Neural-network predictions for possibly hypothetical materials.

junction between In$_{x}$Ga$_{1-x}$P (x = 0.6875) and Al$_{x}$Ga$_{1-x}$Sb (x = 0.3125) (substrate: GaSb(001)) | ML-HSE06 with spin–orbit coupling (remark: this method failed a lab check) | valence band offset (In$_{0.6875}$Ga$_{0.3125}$P relative to Al$_{0.3125}$Ga$_{0.6875}$Sb): -0.6 eV
junction between InAs$_{1-x}$P$_{x}$ (x = 0.6875) and GaAs$_{1-x}$P$_{x}$ (x = 0.1875) (substrate: InAs$_{0.25}$P$_{0.75}$(001)) | ML-HSE06 with spin–orbit coupling (remark: this method failed a lab check) | valence band offset (InAs$_{0.3125}$P$_{0.6875}$ relative to GaAs$_{0.8125}$P$_{0.1875}$): -0.4 eV
junction between In$_{0.1875}$Al$_{0.0625}$Ga$_{0.75}$As and Al$_{0.25}$Ga$_{0.75}$As$_{0.375}$P$_{0.625}$ (substrate: GaAs(001)) | ML-HSE06 with spin–orbit coupling (remark: this method failed a lab check) | valence band offset (In$_{0.1875}$Al$_{0.0625}$Ga$_{0.75}$As relative to Al$_{0.25}$Ga$_{0.75}$As$_{0.375}$P$_{0.625}$): 0.4 eV
AlSb/In0.4375Ga0.5625As0.5Sb0.5 on GaSb(001) | ML-HSE06 with spin–orbit coupling (remark: this method failed a lab check) | valence band offset (AlSb relative to In$_{0.4375}$Ga$_{0.5625}$As$_{0.5}$Sb$_{0.5}$): -0.2 eV
junction between In$_{0.6875}$Al$_{0.25}$Ga$_{0.0625}$P and magnesium sulfide (substrate: Zn$_{0.625}$Cd$_{0.375}$Se(001)) | ML-HSE06 with spin–orbit coupling (remark: this method failed a lab check) | valence band offset (In$_{0.6875}$Al$_{0.25}$Ga$_{0.0625}$P relative to MgS): 1.9 eV
junction between In$_{x}$Ga$_{1-x}$As (x = 0.0625) and In$_{0.0625}$Al$_{0.1875}$Ga$_{0.75}$As$_{0.5}$P$_{0.5}$ (substrate: Al$_{0.1875}$Ga$_{0.8125}$P(001)) | ML-HSE06 with spin–orbit coupling (remark: this method failed a lab check) | valence band offset (In$_{0.0625}$Ga$_{0.9375}$As relative to In$_{0.0625}$Al$_{0.1875}$Ga$_{0.75}$As$_{0.5}$P$_{0.5}$): 0.4 eV
junction between Al$_{x}$Ga$_{1-x}$As (x = 0.3125) and Al$_{x}$Ga$_{1-x}$As (x = 0.625) (substrate: Si$_{0.5}$Ge$_{0.5}$(001)) | ML-HSE06 with spin–orbit coupling (remark: this method failed a lab check) | valence band offset (Al$_{0.3125}$Ga$_{0.6875}$As relative to Al$_{0.625}$Ga$_{0.375}$As): 0.2 eV
junction between GaAs$_{1-x}$Sb$_{x}$ (x = 0.75) and aluminum antimonide (substrate: InP(001)) | ML-HSE06 with spin–orbit coupling (remark: this method failed a lab check) | valence band offset (GaAs$_{0.25}$Sb$_{0.75}$ relative to AlSb): 0.2 eV
junction between InAs$_{1-x}$Sb$_{x}$ (x = 0.125) and In$_{x}$Al$_{1-x}$As (x = 0.25) (substrate: InAs(110)) | ML-HSE06 with spin–orbit coupling (remark: this method failed a lab check) | valence band offset (InAs$_{0.875}$Sb$_{0.125}$ relative to In$_{0.25}$Al$_{0.75}$As): 0.3 eV
junction between In$_{0.0625}$Ga$_{0.9375}$As$_{0.6875}$P$_{0.3125}$ and Hg$_{0.125}$Zn$_{0.875}$S$_{0.125}$Se$_{0.875}$ (substrate: AlAs$_{0.875}$P$_{0.125}$(001)) | ML-HSE06 with spin–orbit coupling (remark: this method failed a lab check) | valence band offset (In$_{0.0625}$Ga$_{0.9375}$As$_{0.6875}$P$_{0.3125}$ relative to Hg$_{0.125}$Zn$_{0.875}$S$_{0.125}$Se$_{0.875}$): 0.7 eV
junction between Al$_{0.875}$Ga$_{0.125}$As$_{0.0625}$P$_{0.9375}$ and In$_{x}$Ga$_{1-x}$As (x = 0.5) (substrate: InP(001)) | ML-HSE06 with spin–orbit coupling (remark: this method failed a lab check) | valence band offset (Al$_{0.875}$Ga$_{0.125}$As$_{0.0625}$P$_{0.9375}$ relative to In$_{0.5}$Ga$_{0.5}$As): -0.5 eV
CdTe/Cd0.25Mg0.75Te on MgTe(001) | ML-HSE06 with spin–orbit coupling (remark: this method failed a lab check) | valence band offset (CdTe relative to Cd$_{0.25}$Mg$_{0.75}$Te): 0.5 eV
junction between Si$_{1-x}$Ge$_{x}$ (x = 0.875) and Si$_{1-x}$Ge$_{x}$ (x = 0.78125) (substrate: GaAs(001)) | ML-HSE06 with spin–orbit coupling (remark: this method failed a lab check) | valence band offset (Si$_{0.125}$Ge$_{0.875}$ relative to Si$_{0.21875}$Ge$_{0.78125}$): 0.1 eV
junction between Hg$_{0.0625}$Cd$_{0.9375}$S$_{0.75}$Te$_{0.25}$ and InAs$_{1-x}$Sb$_{x}$ (x = 0.1875) (substrate: InAs$_{0.8125}$Sb$_{0.1875}$(001)) | ML-HSE06 with spin–orbit coupling (remark: this method failed a lab check) | valence band offset (Hg$_{0.0625}$Cd$_{0.9375}$S$_{0.75}$Te$_{0.25}$ relative to InAs$_{0.8125}$Sb$_{0.1875}$): -0.7 eV
junction between mercury telluride and In$_{0.1875}$Al$_{0.8125}$As$_{0.6875}$Sb$_{0.3125}$ (substrate: InP(001)) | ML-HSE06 with spin–orbit coupling (remark: this method failed a lab check) | valence band offset (HgTe relative to In$_{0.1875}$Al$_{0.8125}$As$_{0.6875}$Sb$_{0.3125}$): 0.8 eV
junction between Al$_{0.125}$Ga$_{0.875}$As$_{0.375}$P$_{0.625}$ and In$_{0.125}$Al$_{0.875}$As$_{0.5}$Sb$_{0.5}$ (substrate: GaAs(001)) | ML-HSE06 with spin–orbit coupling (remark: this method failed a lab check) | valence band offset (Al$_{0.125}$Ga$_{0.875}$As$_{0.375}$P$_{0.625}$ relative to In$_{0.125}$Al$_{0.875}$As$_{0.5}$Sb$_{0.5}$): -0.6 eV